Machine-learning estimates, not calculations

C (Fd-3m), interstitial Ni immediately neighbouring one Ni atom in place of a host C atom by ML-predicted HSE06 => binding energy of the -2 complex 2.08 eV
bulk 2H-WSe2, F on Se's site next to Hf on W's site by estimated HSE06 => binding energy for E_F pinned at mid-gap 1.76 eV
zinc-blende BN, Be_B-Cl_N pair by estimated HSE06 => fixed-charge binding energy (q = +1) 2.11 eV
tetragonal SrTiO3, Si at a site normally held by Sr and one Mg atom in place of a host Ti atom side by side by ML-estimated HSE06 (remark: shallow levels aren't counted) => energy of the +2/0 transition above the valence band top 0.8 eV
Si-I, 1NN complex of an interstitial Co atom with one N atom in an interstitial position by ML-estimated HSE06 => energy gain upon Co_i(+1) + N_i(0) → Co_i–N_i(+1) 0.89 eV
fluorite CaF2, vacancy of Ca next to interstitial Cu by estimated HSE06 (remark: shallow levels aren't counted) => -1/-3 transition level relative to the CBM (downward) 0.4 eV
beta-Si3N4, As_N-Ga_Si pair by surrogate HSE06 (remark: shallow levels aren't counted) => E(+3/+2) − E_VBM 0.23 eV
MgO (Fm-3m), Nb on Mg's site next to interstitial F by ML-predicted HSE06 (remark: shallow levels aren't counted) => E(+2/+1) − E_VBM 2.91 eV
HfSiO4 (I41/amd), Ga on Hf's site next to interstitial N by ML-predicted HSE06 => fixed-charge binding energy for Ga_Hf(-1) + N_i(0) → Ga_Hf–N_i(-1) 0.62 eV
Si2N2O (Cmc21), Lu_Si substitution beside Cu on the Si site by ML-predicted HSE06 => binding energy for E_F pinned at the valence band's top 1.05 eV
InGaZnO4 (P2/m), Sr_Zn substitution beside Sn at an In site, an ordered alloy by ML-estimated HSE06 => binding energy for all-neutral constituents 0.04 eV
4H-SiC, Mo(C) diffusing via V(C) in charge state 0 by ML-predicted HSE06 => migration barrier 4.9 eV